Estimated by a model fitted to DFT

According to ML-predicted hybrid DFT (HSE06), N on P's site next to interstitial F in zinc-blende GaP (space group F-43m) (remark: shallow levels aren't counted) has a transition level above valence band (+1/-1) of 0.55 eV.